{"formula": "(001)-oriented orthorhombic Ba2IrO5 surface", "sg": "Pnma, #62", "case": "from the bulk band edges", "xc": "ML-HSE06", "ionization potential (IP) [eV]": 4.4}
{"formula": "(010)-oriented monoclinic C10H12CrP2O6 surface", "sg": "C2/c, #15", "case": "from the bulk band edges", "xc": "ML-r²SCAN+rVV10", "ionization potential (IP) [eV]": 4.6}
{"formula": "(107)-oriented orthorhombic Rb5IBr4 surface", "sg": "Immm, #71", "case": "from the bulk band edges", "xc": "ML-r²SCAN+rVV10", "ionization potential (IP) [eV]": 5.7}
{"formula": "(112)-oriented orthorhombic FeClO4 surface", "sg": "Pnma, #62", "case": "from the bulk band edges", "xc": "ML-r²SCAN+U", "ionization potential (IP) [eV]": 8.4}
{"formula": "(10-13)-oriented trigonal B2CN2 surface", "sg": "P3m1, #156", "case": "from the bulk band edges", "xc": "ML-r2SCAN", "ionization potential (IP) [eV]": 5.9}
{"formula": "(100)-oriented monoclinic Ca2Mg3H2Si2O8 surface", "sg": "P21/c, #14", "case": "from the bulk band edges", "xc": "ML-HSE06", "ionization potential (IP) [eV]": 6.7}
{"formula": "(011)-oriented orthorhombic CsNa3P4O12·4H2O surface", "sg": "Imm2, #44", "case": "from the bulk band edges", "xc": "ML-r2SCAN", "ionization potential (IP) [eV]": 7.1}
{"formula": "Ba2GaNbO6", "sg": "I4/m", "case": "(231) surface, from the bulk band edges", "xc": "ML-r2SCAN", "ionization potential (IP) [eV]": 5.8}
{"formula": "(001)-oriented orthorhombic Ba2MgTe3 surface", "sg": "Pnma, #62", "case": "from the bulk band edges", "xc": "ML-HSE06", "ionization potential (IP) [eV]": 4.9}
{"formula": "(101)-oriented tetragonal IrGeO4 surface", "sg": "I41/amd, #141", "case": "from the bulk band edges", "xc": "ML-r2SCAN", "ionization potential (IP) [eV]": 6.0}
{"formula": "(120)-oriented triclinic K9Ba3Ac6Y3Se22 surface", "sg": "P1, #1", "case": "from the bulk band edges", "xc": "ML-r²SCAN+rVV10", "ionization potential (IP) [eV]": 4.6}
{"formula": "(103)-oriented tetragonal TlBa2AcF8 surface", "sg": "I-4m2, #119", "case": "from the bulk band edges", "xc": "ML-r2SCAN", "ionization potential (IP) [eV]": 6.4}
{"formula": "(100)-oriented triclinic Sn2GeRuS4 surface", "sg": "P1, #1", "case": "from the bulk band edges", "xc": "ML-HSE06", "ionization potential (IP) [eV]": 5.6}
{"formula": "(201)-oriented monoclinic Y2Sc4WN8 surface", "sg": "Cm, #8", "case": "from the bulk band edges", "xc": "ML-HSE06", "ionization potential (IP) [eV]": 4.2}
{"formula": "Ag3Ga2Ge3P6", "sg": "I-43m", "case": "(100) surface, from the bulk band edges", "xc": "ML-HSE06", "ionization potential (IP) [eV]": 4.9}
{"formula": "(100)-oriented orthorhombic InSe surface", "sg": "Pnnm, #58", "case": "from the bulk band edges", "xc": "ML-HSE06", "ionization potential (IP) [eV]": 6.7}
{"formula": "(010)-oriented orthorhombic Ag2HgSiS4 surface", "sg": "Pna21, #33", "case": "from the bulk band edges", "xc": "ML-HSE06", "ionization potential (IP) [eV]": 6.4}
{"formula": "(001)-oriented tetragonal NiMoO4 surface", "sg": "P-421m, #113", "case": "from the bulk band edges", "xc": "ML-r2SCAN", "ionization potential (IP) [eV]": 6.9}
{"formula": "C16H12Ti2O5Mg", "sg": "C2/c", "case": "(010) surface, from the bulk band edges", "xc": "ML-HSE06", "ionization potential (IP) [eV]": 6.3}
{"formula": "(001)-oriented triclinic BiCrGeO5 surface", "sg": "P-1, #2", "case": "from the bulk band edges", "xc": "ML-HSE06", "ionization potential (IP) [eV]": 6.0}
{"formula": "GeBi2Te4", "sg": "R-3m", "case": "(10-14) surface, from the bulk band edges", "xc": "ML-HSE06", "ionization potential (IP) [eV]": 4.8}
{"formula": "Mg2Si3Ni4O12", "sg": "C2", "case": "(021) surface, from the bulk band edges", "xc": "ML-HSE06", "ionization potential (IP) [eV]": 7.4}
{"formula": "(112)-oriented tetragonal LiMg4V3O12 surface", "sg": "I-42d, #122", "case": "from the bulk band edges", "xc": "ML-HSE06", "ionization potential (IP) [eV]": 8.7}
{"formula": "(021)-oriented monoclinic BeAl2SiSb2Te8 surface", "sg": "Cm, #8", "case": "from the bulk band edges", "xc": "ML-HSE06", "ionization potential (IP) [eV]": 5.1}